According to ML-HSE06, the (110) surface of Rb2Te3 in Cmc21 (from the bulk band edges) has an ionization energy of 4.33 eV.
At the ML-r2SCAN level, the (010) surface plane of orthorhombic cadmium silicon phosphide (CdSiP₂) in Pna2₁, orthorhombic (from the bulk band edges) shows an ionization energy of 5.60 eV.
According to ML-r²SCAN+U+rVV10, the (101) surface plane of monoclinic cerium zirconium fluoride (CeZrF₇) in P2₁, monoclinic (from the bulk band edges) has an ionization energy of 6.24 eV.
According to ML-r2SCAN, the (021) surface of TlSmMo2O8 in Pbcn (from the bulk band edges) (remark: 4f levels left out) has an ionization energy of 7.47 eV.
According to ML-HSE06, a (100)-oriented monoclinic ScS₂H surface in P2₁/m, monoclinic (from the bulk band edges) has an ionization energy of 6.29 eV.
According to ML-r2SCAN, the (101) surface of RbScF4 in Pnma (from the bulk band edges) has an ionization energy of 8.27 eV.
At the ML-r2SCAN level, the (011̄1) surface plane of trigonal barium calcium niobate (Ba₃CaNb₂O₉) in P3̄m1, trigonal (from the bulk band edges) shows an ionization energy of 4.61 eV.
At the ML-r2SCAN level, the (110) surface plane of tetragonal copper silver carbide (CuAgC₂) in I4̄2d, tetragonal (from the bulk band edges) shows an ionization energy of 4.85 eV.
At the ML-HSE06 level, the (001) surface of NaTa3O8 in P21/c (from the bulk band edges) shows an ionization energy of 9.60 eV.
At the ML-HSE06 level, the (021) surface of Rb2HgS2 in I4/mmm (from the bulk band edges) shows an ionization energy of 4.55 eV.
At the ML-HSE06 level, a (100)-oriented orthorhombic Mn₂GeTe₄ surface in Pnma, orthorhombic (from the bulk band edges) shows an ionization energy of 5.38 eV.
At the ML-r2SCAN level, the (102) surface of Ba5Y4Mn2SnTeS10 in I4/mcm (from the bulk band edges) shows an ionization energy of 3.40 eV.
According to ML-HSE06, the (100) surface plane of monoclinic strontium tellurate (SrTeO₄) in P2₁/c, monoclinic (from the bulk band edges) has an ionization energy of 6.45 eV.
At the ML-r2SCAN level, the (410) surface of PbZrO3 in Pnma (from the bulk band edges) shows an ionization energy of 5.74 eV.
At the ML-r²SCAN+U+rVV10 level, the (101̄0) surface plane of hexagonal thallium vanadium chloride (TlVCl₃) in P6₃/mmc, hexagonal (from the bulk band edges) shows an ionization energy of 5.09 eV.
At the ML-r2SCAN level, the (121) surface of Cu4MgO3 in P2/c (from the bulk band edges) shows an ionization energy of 4.61 eV.
According to ML-r²SCAN+rVV10, a (101)-oriented orthorhombic H₃OCdBr₃ surface in Pnma, orthorhombic (from the bulk band edges) has an ionization energy of 7.12 eV.
According to ML-HSE06, the (001) surface of C8H10O3 in P-1 (from the bulk band edges) has an ionization energy of 5.88 eV.
At the ML-HSE06 level, a (112)-oriented tetragonal Ga₂ZnAl₂CsP₅ surface in I4̄2d, tetragonal (from the bulk band edges) shows an ionization energy of 5.12 eV.
According to ML-r²SCAN+rVV10, a (110)-oriented tetragonal TeF₅ surface in I4/m, tetragonal (from the bulk band edges) has an ionization energy of 8.68 eV.
According to ML-r2SCAN, the (010) surface plane of orthorhombic magnesium tin sulfide (Mg₂SnS₃) in Fdd2, orthorhombic (from the bulk band edges) has an ionization energy of 5.02 eV.
According to ML-r²SCAN+rVV10, the (021) surface plane of orthorhombic tungsten iron selenide (WFeSe₄) in Cmm2, orthorhombic (from the bulk band edges) has an ionization energy of 5.21 eV.
According to ML-r2SCAN, the (510) surface plane of monoclinic barium zirconium oxide (Ba₂ZrO₄) in C2/m, monoclinic (from the bulk band edges) has an ionization energy of 4.51 eV.
At the ML-r2SCAN level, a (010)-oriented double perovskite YSr₂SbO₆ surface (from the bulk band edges) shows an ionization energy of 6.58 eV.